A fitted model's guesses

ML-r²SCAN run on Ba2Au3Sn intermetallic (Imm2) finished: lightness (L*) = 74.1
ML-r²SCAN run on Mg2In2Ca intermetallic (C2/m) finished: lightness (L*) = 85.3
ML-r²SCAN run on Ca3Zn6Ga5 intermetallic (Immm) finished: lightness (L*) = 83.2
ML-r²SCAN run on In2ScY (P4/mmm) finished: lightness (L*) = 78.4
ML-r²SCAN run on Pm3Co4 intermetallic (Immm) finished: lightness (L*) = 79.6
ML-r²SCAN run on Mg7Zn5 intermetallic (C2/m) finished: lightness (L*) = 93.7
ML-r²SCAN run on Ag3As3Ba5Ge2Rh (P-43m) finished: lightness (L*) = 67.0
ML-r²SCAN run on CuLiAl intermetallic (Amm2) finished: lightness (L*) = 81.2
ML-r²SCAN run on Ti3AgRh8 intermetallic (C2) finished: lightness (L*) = 84.1
ML-r²SCAN run on ScBe6C4 (R-3m) finished: lightness (L*) = 60.7
ML-r²SCAN run on ZrNiRhPt intermetallic (I-4m2) finished: lightness (L*) = 79.6
ML-r²SCAN run on strontium silver cobalt germanide (Sr2AgCo4Ge3) (P-4m2) finished: lightness (L*) = 77.4
ML-r²SCAN run on strontium scandium thallium boride (Sr4ScTlB11) (P4mm) finished: lightness (L*) = 64.8
ML-r²SCAN run on Rh2AlSi (Pm) finished: lightness (L*) = 72.7
ML-r²SCAN run on Zr6PtGa intermetallic (Pm-3) finished: lightness (L*) = 86.0
ML-r²SCAN run on Sr3Ni2B3 (C2/m) finished: lightness (L*) = 70.3
ML-r²SCAN run on hafnium gallium tungsten carbide (HfGa9W4C8) (R-3m) finished: lightness (L*) = 72.0
ML-r²SCAN run on lithium zirconium sulfide (LiZrS2) (P-3m1) finished: lightness (L*) = 48.4
ML-r²SCAN run on BaAuIn2Sn intermetallic (Aem2) finished: lightness (L*) = 80.4
ML-r²SCAN run on TbZr2Sn (Cmcm) finished: lightness (L*) = 76.3
ML-r²SCAN run on scandium magnesium gold silicide (ScMgAuSi2) (I-4m2) finished: lightness (L*) = 76.0
ML-r²SCAN run on AuIr2Zn intermetallic (P4/mmm) finished: lightness (L*) = 82.5
ML-r²SCAN run on Ga2Ni12Si7 (Fmmm) finished: lightness (L*) = 76.8
ML-r²SCAN run on barium copper aluminum phosphide (BaCu5AlP2) (P4/mmm) finished: lightness (L*) = 70.9